Approximate values: calculated results with some random noise added.

In approximate HSE, the (-2/-1) charge transition level above the VBM associated with a vacancy of Ge next to a vacancy of Si in zinc-blende SiGe (F-43m, an ordered alloy) (remark: v_Ge–v_Si can rearrange into a lower defect) is about 0.6 eV.
Property: (-1/0) charge transition level above the VBM; system: a hydrogen–boron defect pair (H$_{\mathrm{i}}$–B$_{\mathrm{N}}$) in h-BN; approximate r²SCAN value: 2.34 eV.
The predicted (+1/+2) charge transition level above the VBM for a vacant aluminum site (Va$_{\mathrm{Al}}$) in rhombohedral AlLaO$_3$ (remark: the host may rearrange around v_Al(+2); the host may rearrange around v_Al(+1); a lower state of v_Al(+2) may be missing), using approximate PBE0, is about 0.69 eV.
The approximate PBE0 number for the (+1/+2) charge transition level above the VBM of a nitrogen–hafnium defect pair (N$_{\mathrm{O}}$–Hf$_{\mathrm{Al}}$) in theta-Al$_2$O$_3$ is about 1.33 eV.
The (-3/-1) charge transition level above the VBM that approximate r²SCAN assigns to Ga on Zr's site next to Ta on Zr's site in monoclinic ZrO2 (P21/c) (remark: some electrons of Ga_Zr–Ta_Zr(-3) may be the host's own) is 4.37 eV.
According to approximate HSE, the (-2/-1) charge transition level above the VBM for Zn on Ga's site next to a vacancy of P in zinc-blende GaP (F-43m) equals about 2.34 eV.
The value we adopt for the approximate HSE (-1/0) charge transition level above the VBM of a zinc–indium defect pair (Zn$_{\mathrm{Sn}}$–In$_{\mathrm{Sn}}$) in rutile SnO$_2$ (remark: the host may rearrange around In_Sn–Zn_Sn(0); the host may rearrange around In_Sn–Zn_Sn(-1)) is 1.05 eV.
If approximate HSE is used for a sodium–gold defect pair (Na$_{\mathrm{i}}$–Au$_{\mathrm{Si}}$) in Si (remark: at or just beyond a band edge in HSE06), the resulting (+1/+2) charge transition level above the VBM is 0.1 eV.
For a silicon–nitrogen defect pair (Si$_{\mathrm{In}}$–N$_{\mathrm{O}}$) in bixbyite In$_2$O$_3$ (No. 206) (remark: the host may rearrange around N_O–Si_In(+2)), approximate r²SCAN gives the (0/+2) charge transition level above the VBM as 0.8 eV.
With exchange and correlation described by approximate HSE, the (-4/-3) charge transition level above the VBM for a vacancy–magnesium defect pair (Va$_{\mathrm{Ga}}$–Mg$_{\mathrm{Ga}}$) in GaAs (remark: Mg_Ga–v_Ga can rearrange into a lower defect) is 1.6 eV.
